# A fitted model's guesses for materials that may not exist (not calculations)

NdPdTl [P-62m]
functional: ML-r2SCAN
Debye temperature: 187 K

AlPt3Y4 [R3m, No. 160]
functional: ML-r2SCAN
Debye temperature: 215 K

RhMo6 [R-3m]
functional: ML-r2SCAN
Debye temperature: 449 K

MoPrO4Cl [P-1, No. 2]
functional: ML-r2SCAN
Debye temperature: 285 K

Cr5Dy4SeO13 [C2/m, No. 12]
functional: ML-r2SCAN+U
Debye temperature: 500 K

Ni7Co2 [P-31m, No. 162]
functional: ML-r2SCAN
Debye temperature: 511 K

GaInScY [P4mm, No. 99]
functional: ML-r2SCAN
Debye temperature: 263 K

Ca5Sn2As3Ir4Rh6 [P4/mmm, No. 123]
functional: ML-r2SCAN+rVV10
Debye temperature: 315 K

Bi15RaBa24At5 [I-4, No. 82]
functional: ML-r2SCAN
Debye temperature: 140 K

SrAlH5 [Pna21]
functional: ML-r2SCAN
Debye temperature: 481 K

Ni7Cu2Ti6Ta7 [P222_1, No. 17]
functional: ML-r2SCAN
Debye temperature: 365 K

Zn4PtMg5 [P4/mmm, No. 123]
functional: ML-r2SCAN
Debye temperature: 287 K

Rh4Pt2Cu12Zn4Ti3Ca6 [P4/mmm, No. 123]
functional: ML-r2SCAN
Debye temperature: 307 K

V5Sc3Ge3As4 [Pmn2_1, No. 31]
functional: ML-r2SCAN
Debye temperature: 466 K

NiY6Ge2S14 [P3, No. 143]
functional: ML-r2SCAN
Debye temperature: 345 K

Au5CuSc6 [Cmmm, No. 65]
functional: ML-r2SCAN
Debye temperature: 258 K

KNa2PuBr6 [R3]
functional: ML-r2SCAN+rVV10
Debye temperature: 143 K

In2Ti6Si [P-62m, No. 189]
functional: ML-r2SCAN
Debye temperature: 392 K

Ir5Cr4V [P4/mmm, No. 123]
functional: ML-r2SCAN
Debye temperature: 428 K

Cr3Al4V8N [P-3m1, No. 164]
functional: ML-r2SCAN
Debye temperature: 589 K

Al10Ca [Fd-3m, No. 227]
functional: ML-r2SCAN
Debye temperature: 475 K

Ti2O6P [Cm, No. 8]
functional: ML-r2SCAN+U
Debye temperature: 641 K

PrHfAl7As12Ru4 [P3m1]
functional: ML-r2SCAN
Debye temperature: 387 K

BiMnTiGdO6 [P2_12_12_1, No. 19]
functional: ML-r2SCAN+U
Debye temperature: 391 K

CsAlTiO4 [P21]
functional: ML-r2SCAN
Debye temperature: 313 K

SnNbLu5O11 [Pmn2_1, No. 31]
functional: ML-r2SCAN
Debye temperature: 366 K

Rh3CuCd2Tb12 [P6_3/m, No. 176]
functional: ML-r2SCAN
Debye temperature: 183 K

Zn4AuNi3Y2 [P-4m2, No. 115]
functional: ML-r2SCAN
Debye temperature: 225 K

Ag2PdLa3 [P4/mmm, No. 123]
functional: ML-r2SCAN
Debye temperature: 157 K

Zr6LaSr2Ba9O27 [P-3m1, No. 164]
functional: ML-r2SCAN
Debye temperature: 426 K

Zn3AlPd4Sr2 [P-4m2, No. 115]
functional: ML-r2SCAN
Debye temperature: 217 K

Al3VCo2 [Cmmm]
functional: ML-r2SCAN
Debye temperature: 604 K